Machine-learning estimates, not calculations

At the ML-predicted r²SCAN+rVV10 level, Nb3Si(100) on TaC(100) shows a work per unit area to separate the interface into two free surfaces of 2.9 J/m².

At the ML-predicted r²SCAN+rVV10 level, bcc W(110) on Li2PdO2(011) (remark: this method failed a lab check: work of separation) shows a work per unit area to separate the interface into two free surfaces of 1.9 J/m².

According to ML-predicted r²SCAN+rVV10, P21/c Pd7Se2(001) on R-3m LiPb(10-11) has a work per unit area to separate the interface into two free surfaces of 2.2 J/m².

According to ML-predicted r²SCAN+rVV10, CoSn2(110) on AlSb(100) (remark: this method failed a lab check: work of separation) has a work per unit area to separate the interface into two free surfaces of 1.8 J/m².

At the ML-predicted r²SCAN+rVV10 level, VIr3(100) on NaHoS2(10-14) (remark: this method failed a lab check: work of separation) shows a work per unit area to separate the interface into two free surfaces of 2.2 J/m².

According to ML-predicted r²SCAN+rVV10, cubic GeTe(110) on AlSb(100) has a work per unit area to separate the interface into two free surfaces of 0.7 J/m².

At the ML-predicted r²SCAN+rVV10 level, Ba2ZrS4(001) on P2O5(100) shows a work per unit area to separate the interface into two free surfaces of 0.3 J/m².

At the ML-predicted r²SCAN+rVV10 level, P63/mmc PdTe(10-10) on I-42d CuInSe2(110) (remark: this method failed a lab check: work of separation) shows a work per unit area to separate the interface into two free surfaces of 0.8 J/m².

At the ML-predicted r²SCAN+rVV10 level, BaPd(010) on Ta2C(10-10) shows a work per unit area to separate the interface into two free surfaces of 2 J/m².

At the ML-predicted r²SCAN+rVV10 level, Pm-3m BaNbO3(100) on Ccce AuSn4(010) shows a work per unit area to separate the interface into two free surfaces of 1 J/m².

At the ML-predicted r²SCAN+rVV10 level, PtCoO2(0001) on K2Se(111) (remark: this method failed a lab check: work of separation) shows a work per unit area to separate the interface into two free surfaces of 1.2 J/m².

At the ML-predicted r²SCAN+rVV10 level, Nb(110) on Ba3As2O8(01-12) (remark: this method failed a lab check: work of separation) shows a work per unit area to separate the interface into two free surfaces of 1.1 J/m².